Machine-learning estimates, not calculations

hexagonal WN (10-10)/tetragonal BaTiO3 (100); ML-estimated r²SCAN+rVV10 (remark: this method failed a lab check: work of separation); work of separation per unit area: 1.51 J/m2
hexagonal LaGa2 (0001)/orthorhombic ScGe2 (010); ML-estimated r²SCAN+rVV10; work of separation per unit area: 2.79 J/m2
Pm-3m SrMg(100) on R3m GeTe(11-20); ML-estimated r²SCAN+rVV10 (remark: this method failed a lab check: work of separation); work of separation per unit area: 1.51 J/m2
hexagonal HfB2 (0001)/rhombohedral Ni3C (10-14); ML-estimated r²SCAN+rVV10; work of separation per unit area: 5.19 J/m2